1. triclinic W4O7Se (#2): ML-HSE06+D3 volume per atom 12.8 Å³ per atom
2. tetragonal CrPPd2 (#123): ML-r2SCAN meta-GGA volume per atom 14.5 Å³ per atom
3. Tb3NTe3 (P21/c): ML-r²SCAN+rVV10 volume per atom 28.1 Å³ per atom
4. rhombohedral Sr4Ag3As3I2 (#160): ML-DFT (PBEsol) volume per atom 28.4 Å³ per atom
5. rhombohedral Ra2CaB6O12 (#148): ML-r²SCAN+rVV10 volume per atom 12.8 Å³ per atom
6. rhombohedral NaTeN4 (#146): ML-r2SCAN meta-GGA volume per atom 17.4 Å³ per atom
7. rhombohedral YbPuO4 (#166): ML-r2SCAN meta-GGA volume per atom 12.4 Å³ per atom
8. hexagonal TmSn2Te3 (#189): ML-r²SCAN+rVV10 volume per atom 31.2 Å³ per atom
9. trigonal NaCdVCl6 (#163): ML-r²SCAN+U volume per atom 24.7 Å³ per atom
10. rhombohedral Tl3Au5Se4 (#166): ML-r2SCAN meta-GGA volume per atom 27.8 Å³ per atom
11. monoclinic KEu3Cl8 (#12): ML-r²SCAN+U+rVV10 volume per atom 28.5 Å³ per atom
12. monoclinic Mn3Fe9SiGe12 (#6): ML-r2SCAN meta-GGA volume per atom 14.0 Å³ per atom